Formula; Space group; Case; Theory; Result
LiY3Al2; #164; -; ML-r²SCAN; bulk modulus 54 GPa
NaLa7Mg3Ta7IO35; #129; -; ML-r²SCAN; mean lattice thermal conductivity with one isotope of each element at 300 K by the Boltzmann equation in r2SCAN 3.03 W/(m K)
BaNi2Sb4; #139; (101) facet; ML-r²SCAN; work function 3.48 eV
monoclinic La2Si2O7(011) deposited on hexagonal ZnO(10-10); -; -; ML-r2SCAN+rVV10 with HSE06 band edges; valence offset (film less substrate) -0.58 eV
Cs5TiCd12P11; #2; (100) facet; ML-r2SCAN+rVV10; ionization potential 2.91 eV
Ga dissolved in Cu at 900 K; -; -; ML-r²SCAN; free energy of segregation to grain boundaries -0.22 eV
Cs12Ag5SnCuV5Te20S4; #22; (001) facet; ML-r2SCAN+rVV10; surface energy 0.20 J/m²
KAgZn4Sc2O8; #1; -; ML-HSE06; estimated band gap 2.89 eV